ML-HSE06 on a learned potential's paths gives Ca migration by the interstitial mechanism in CaSi7Te8 (F-43m) (charge: 2, path: the easiest) an activation energy for migration of 0.69 eV. ML-HSE06 on a learned potential's paths gives migration of the Ag interstitial in Ag1 Al1 S2 (I-42d, tetragonal) (ion charge: 1, path: the easiest) an activation energy for migration of 0.08 eV. ML-r²SCAN+rVV10 on a learned potential's paths predicts that migration of the La interstitial in Bi18 La17 Ni1 Sr3 (Cm, monoclinic) (path: the easiest) has an activation energy for migration of 1.02 eV. ML-HSE06 on a learned potential's paths gives migration of the Ca vacancy in Ca1 Cr1 O4 (P21/c, monoclinic) (ion charge: 2, path: the easiest) an activation energy for migration of 1.53 eV. ML-r²SCAN+rVV10 on a learned potential's paths gives migration of the Te vacancy in Sb3 Te7 (P-31m, trigonal) (path: the easiest) an activation energy for migration of 0.71 eV. ML-r²SCAN on a learned potential's paths gives migration of the Pd vacancy in Ca1 O2 Pd1 (C2/m, monoclinic) (ion charge: 1, path: the easiest) an activation energy for migration of 1.49 eV. ML-r²SCAN+rVV10 on a learned potential's paths gives migration of the Ra interstitial in Hf1 Ra2 S4 (I4/mmm, tetragonal) (ion charge: 1, path: the easiest) an activation energy for migration of 0.90 eV. ML-r²SCAN on a learned potential's paths predicts that migration of the In vacancy in In1 O4 Ta1 (P2/c, monoclinic) (ion charge: 3, path: the easiest) has an activation energy for migration of 2.39 eV. ML-r²SCAN+rVV10 on a learned potential's paths gives migration of the Se vacancy in Al4 As2 Se3 (Cc, monoclinic) (ion charge: -2, path: the easiest) an activation energy for migration of 1.47 eV. ML-r²SCAN on a learned potential's paths predicts that migration of the O vacancy in Cu1 O6 Sc2 Zr1 (P21/c, monoclinic) (ion charge: -2, path: the easiest) has an activation energy for migration of 0.61 eV. ML-r²SCAN on a learned potential's paths gives migration of the O vacancy in Bi1 Ga1 O3 (P63/mmc, hexagonal) (ion charge: -2, path: the easiest) an activation energy for migration of 0.68 eV. ML-r²SCAN on a learned potential's paths gives N migration by the vacancy mechanism in HfRb3N4 (Pm-3m) (path: the easiest) an activation energy for migration of 1.26 eV. ML-r²SCAN on a learned potential's paths predicts that migration of the Sc vacancy in Sb1 Sc8 Ti5 (I-4, tetragonal) (path: the easiest) has an activation energy for migration of 0.61 eV. ML-HSE06 on a learned potential's paths gives migration of the In interstitial in Ga1 In3 Mg3 P10 Sn3 (P-43m, cubic) (ion charge: 3, path: the easiest) an activation energy for migration of 0.99 eV. ML-r²SCAN on a learned potential's paths gives migration of the Mg vacancy in Mg2 Si1 (Fm-3m, cubic) (ion charge: 2, path: the easiest) an activation energy for migration of 0.49 eV. ML-r²SCAN on a learned potential's paths predicts that migration of the Tl vacancy in Al8 As4 O29 Ti2 Tl2 (P1, triclinic) (ion charge: 1, path: the easiest) has an activation energy for migration of 2.30 eV. ML-r²SCAN on a learned potential's paths gives migration of the N vacancy in Ba1 N4 Nb2 Ti1 (P4/nmm, tetragonal) (path: the easiest) an activation energy for migration of 2.04 eV. ML-r²SCAN+rVV10 on a learned potential's paths predicts that Be migration by the vacancy mechanism in Be5SeS4 (I-4m2) (charge: 2, path: the easiest) has an activation energy for migration of 1.50 eV. ML-HSE06 on a learned potential's paths predicts that migration of the As vacancy in As1 Bi2 O8 P1 (P2/c, monoclinic) (ion charge: 3, path: the easiest) has an activation energy for migration of 2.19 eV. ML-r²SCAN on a learned potential's paths gives Bi migration by the vacancy mechanism in Bi4V2W2O17 (P1) (charge: 2, path: the easiest) an activation energy for migration of 1.95 eV. ML-HSE06 on a learned potential's paths predicts that migration of the Se vacancy in Ga1 In1 Se8 Ta2 (P2/c, monoclinic) (ion charge: -2, path: the easiest) has an activation energy for migration of 1.14 eV. ML-HSE06 on a learned potential's paths gives migration of the La vacancy in In32 La1 O72 Sc15 (P3, trigonal) (ion charge: 2, path: the easiest) an activation energy for migration of 3.49 eV. ML-r²SCAN on a learned potential's paths gives migration of the Al vacancy in Al3 Ru2 (I4/mmm, tetragonal) (path: the easiest) an activation energy for migration of 0.83 eV. ML-r²SCAN on a learned potential's paths predicts that migration of the Se interstitial in C1 Cu2 Se3 (P2, monoclinic) (path: the easiest) has an activation energy for migration of 0.43 eV. ML-HSE06 on a learned potential's paths predicts that Ge migration by the interstitial mechanism in NdCrGeO5 (Pbam) (charge: 2, path: the easiest) has an activation energy for migration of 0.85 eV. ML-HSE06 on a learned potential's paths predicts that Na migration by the vacancy mechanism in RbNaNiAs2 (Cm) (charge: 2, path: the easiest) has an activation energy for migration of 0.46 eV. ML-r²SCAN on a learned potential's paths predicts that B migration by the vacancy mechanism in Nb2NiGe2BMo (P-6m2) (path: the easiest) has an activation energy for migration of 2.54 eV. ML-r²SCAN on a learned potential's paths predicts that Zn migration by the vacancy mechanism in ZnTeO4 (P2/c) (charge: 2, path: the easiest) has an activation energy for migration of 1.42 eV. ML-HSE06 on a learned potential's paths predicts that migration of the Ba vacancy in Ba1 Ge4 O9 (P-6c2, hexagonal) (ion charge: 2, path: the easiest) has an activation energy for migration of 1.41 eV. ML-r²SCAN on a learned potential's paths predicts that migration of the Fe vacancy in Ba1 Fe3 (P-3m1, trigonal) (path: the easiest) has an activation energy for migration of 0.96 eV. ML-r²SCAN on a learned potential's paths gives migration of the Sb interstitial in O14 S1 Sb2 W2 Zr2 (C2, monoclinic) (ion charge: 2, path: the easiest) an activation energy for migration of 1.08 eV. ML-HSE06 on a learned potential's paths predicts that migration of the Br vacancy in Br2 Mo1 O3 Zn2 (Pccn, orthorhombic) (ion charge: -1, path: the easiest) has an activation energy for migration of 0.81 eV.